{"compound": "SrLaZnRuO6", "space_group": "P21", "system": "neutral missing oxygen atom (v_O), at the O-rich extreme", "method": "ML-DFT-r2SCAN", "formation energy [eV]": 3.9}
{"compound": "MnPt12In3", "space_group": "P4/mmm", "method": "ML-DFT-r2SCAN", "modulus of rigidity (G) [GPa]": 69}
{"compound": "HfTi2InB", "space_group": "P4/mmm", "method": "ML-DFT-r2SCAN", "unscreened plasma frequency [eV]": 1.8}
{"compound": "NbTi2N2(01-15)", "space_group": "R-3m", "method": "ML-DFT-r2SCAN", "vacuum work function [eV]": 3.4}
{"compound": "Ta0.66Bi0.3Ti0.04Ox glass", "method": "ML-r2SCAN with HSE06's shift", "remark": "a learned potential made the glass; this method failed a lab check", "estimated E_Tauc [eV]": 4.2}
{"compound": "Zn0.6875Mg0.3125Se0.0625Te0.9375/In0.875Al0.125Sb on In0.875Al0.125Sb(001)", "method": "ML-HSE06 with spin–orbit coupling", "remark": "this method failed a lab check", "valence-band offset (Zn0.6875Mg0.3125Se0.0625Te0.9375 minus In0.875Al0.125Sb) [eV]": -0.7}
{"compound": "C12H10I2Si2Cd", "space_group": "P-1", "method": "ML-r2SCAN+rVV10", "modulus of rigidity (G) [GPa]": 6}
{"compound": "film of 3C-Ag(110) on cubic ZnTe(110)", "method": "ML-r2SCAN+rVV10", "remark": "this method failed a lab check", "ideal work of separation [J/m2]": 0.9}
{"compound": "Na2YCd2SnGe2Se8", "space_group": "R3", "system": "Cd on Na's site", "method": "ML-DFT-HSE06", "remark": "further charges may be stable", "ε(0/+) − Ev [eV]": 1.3}
{"compound": "a-ZrO2/Sr3Rh interface", "method": "ML-DFT-r2SCAN", "remark": "a learned potential made the glass", "W_sep (unrelaxed) [J/m2]": 2.7}
{"compound": "TlCr2Ga3Se8", "space_group": "Pmn21", "method": "ML-DFT-HSE06", "optical dielectric constant": 7.8}
{"compound": "In2ZnAlSe4", "space_group": "I-4", "method": "ML-r2SCAN+rVV10", "estimated bandgap energy [eV]": 0.0}
{"compound": "InICl6", "space_group": "R3", "method": "ML-DFT-HSE06", "estimated bandgap energy [eV]": 3.2}
{"compound": "BaAl4Ag14PdAu7", "space_group": "Cmm2", "method": "ML-DFT-r2SCAN", "incompressibility [GPa]": 103}
{"compound": "a-SiO2/(P,Tc)Ox/a-HfO2 (P:Tc = 75:25 in the interlayer)", "method": "ML-DFT-r2SCAN", "remark": "a learned potential made the glass; this method failed a lab check; the HfO2 is largely crystalline", "ΔVth [V]": -0.46}
{"compound": "P42/mnm CrO2(100) on P4mm BaTiO3(100)", "method": "ML-r2SCAN+rVV10", "remark": "this method failed a lab check", "ideal work of separation [J/m2]": 1.3}